About these data: all values are estimated by a machine-learned model of the named method and are neither calculated nor measured. Some random noise has been added.

Applied to Ti_Al–C_O in corundum (Al2O3), ML-hybrid DFT (HSE06) gives the binding energy (energy released on pairing) for neutral pair from neutral constituents as about 5.1 eV.
Next is the nearest-neighbour configuration of an added N atom on top of the layer and substitutional vanadium on the Mo site in single-layer MoSe$_2$, where ML-hybrid DFT (HSE06) puts the neutral-pair binding energy at 0.70 eV.
For the lithium-beryllium pair (Li_Zn–Be_Zn) in ZnGaInO4 (P2/m, an ordered alloy), the pairing energy (neutral pair from neutral constituents, energy cost of separating the pair) at the ML-hybrid DFT (HSE06) level of theory is about 0.63 eV.
For reference, the ML-hybrid DFT (HSE06) association energy for neutral defects (positive = bound) for the Co–Si complex (Co$_{i}$–Si$_{W}$) in 2H-tungsten disulfide is 1.81 eV.
The ML-hybrid DFT (HSE06) value of the E_bind (energy released on pairing) for neutral pair from neutral constituents for a defect pair of a Te dopant on an As site and the Ni interstitial in zinc-blende aluminum arsenide is about 0.6 eV.
ML-hybrid DFT (HSE06) | a titanium vacancy paired with a palladium dopant on a titanium site in tetragonal SrTiO3 | pairing energy for neutral pair from neutral constituents (positive if bound) | about 0.56 eV
What does ML-hybrid DFT (HSE06) give for the complex binding energy (sum of the two neutral formation energies minus that of the neutral pair) of a defect pair in single-layer MoTe$_2$ with O occupying one Mo site next to one N atom in place of a host Mo atom? 1.0 eV.
Going by ML-hybrid DFT (HSE06), the binding energy (positive if they attract) (between neutral defects) for Li on Sn's site next to Re on Sn's site in rutile SnO2 (P42/mnm) should be 3.43 eV.
We report the ML-hybrid DFT (HSE06) binding energy E_b (neutral defects, positive = bound) for a Na interstitial next to Br at the O position (Na_{i}–Br_{O}) in corundum (aluminum(III) oxide) as -0.9 eV.
Evaluating the complex binding energy (energy released on pairing) for neutral defects for the lanthanum–silicon complex (La_Be–Si_O) in wurtzite beryllia with ML-hybrid DFT (HSE06) gives about 4.66 eV.
Density functional theory with ML-hybrid DFT (HSE06) puts the defect-defect binding energy for a complex of the Na-on-Te substitution and one O atom adsorbed on the sheet at nearest-neighbour separation in single-layer MoTe$_2$ (remark: all defects neutral) at about 3.0 eV.
Property: binding energy (energy released when two neutral defects form a neutral pair); system: a pair of adjacent defects in single-layer MoS$_2$ comprising Bi at a site normally held by S and one Na atom adsorbed on the sheet; ML-hybrid DFT (HSE06) value: 1.2 eV.
Property: complex binding energy (neutral defects, energy released on pairing); system: Au(Ge)-Au(Ge) in quartz-type GeO2; ML-hybrid DFT (HSE06) value: 1.42 eV.
In the case of Au on Hf's site next to F on O's site in monoclinic HfO2 (P21/c), the complex binding energy (positive = bound) for neutral defects from ML-hybrid DFT (HSE06) is 5.2 eV.
